Estimates for ideal, clean interfaces

## hexagonal Na3P(0001) covered by hcp Os(10-11)
ML-predicted r2SCAN+rVV10 results
remark: this method failed a lab check: work of separation
W_sep: 1.87 J/m²

## monoclinic LaNbO4(010) covered by AlB2-type YSi2(10-11)
ML-predicted r2SCAN+rVV10 results
remark: this method failed a lab check: work of separation
W_sep: 0.9 J/m²

## orthorhombic Mo2C(010) covered by hcp Tl(0001)
ML-predicted r2SCAN+rVV10 results
W_sep: 2.07 J/m²

## rock-salt LiF(100) covered by tetragonal BiOBr(001)
ML-predicted r2SCAN+rVV10 results
W_sep: 0.22 J/m²